Ge2LaY3 [Pmc21]; ML-r2SCAN meta-GGA; ωp 1.6 eV